Surrogate-model predictions for materials that may not exist (not calculations)

Li1 Mo3 O10 Rb1 in Pnma, no. 62 | ML-r²SCAN | hole mass 6.3 m_e
Cs3RbEu4Mo8O32 in C2 | ML-r²SCAN | estimated band gap 0.46 eV
K2 Mg1 Nb4 O12 in R3̄, no. 148 | ML-r2SCAN+rVV10 | shear modulus 43.6 GPa
MnGa2CoTcIr7 in P4/mmm, (110) surface | an ML model of the study of adsorption in HSE06 (starting from r2SCAN+rVV10's structures) | adsorption energy of S by HSE06 -2.33 eV
Hf4 P3 S3 Ti2 (1 3 0) in I4̄, no. 82 | an ML model of the study of adsorption in HSE06 (starting from r2SCAN's structures) | adsorption energy of H by HSE06 -0.76 eV
Cu1 Rh1 Zr4 in P4/mmm, no. 123 | ML-r²SCAN | plasma frequency 3.64 eV
O12 P3 Ta1 Zr1 in P2₁/c, no. 14 | ML-r²SCAN | static permittivity 9.8
tetragonal NbAs(001)/cubic La₂O₃(110) stack | ML-r2SCAN+rVV10 (remark: this method failed a lab check) | work of separation 1.73 J/m²
a-Si₀.₈₉Ge₀.₁₁O₀.₆₅₁N₀.₈₉₉ | ML-r2SCAN+rVV10 (remark: a learned potential made the glass) | density 3.00 g/cm³
Mg4HfN4 in P-1 | ML-r2SCAN, without spin-orbit coupling, over all directions | mean electron mass 0.33 electron masses
O14 S2 Se3 Sr4 in R32, no. 155 | ML-r²SCAN | electronic permittivity 2.86
As4 B1 K6 Sc1 in R3̄m, no. 166 | ML-r²SCAN | static permittivity 9.5